Compound & Symmetry & Method & Interband imaginary permittivity ε″ at 3 eV \\
\hline
tetragonal Ba$_2$Sr$_3$Zn$_2$Ag$_2$Rh$_2$ & P4/mmm & ML-r2SCAN meta-GGA & 6.86 \\
tetragonal TmAu$_2$Al$_4$Si & P4/nmm & ML-r2SCAN meta-GGA & 20.0 \\
VNi6In & P4/mmm & ML-r2SCAN meta-GGA & 14.3 \\
cubic ScSi$_4$In & F-43m & ML-r2SCAN meta-GGA & 20.1 \\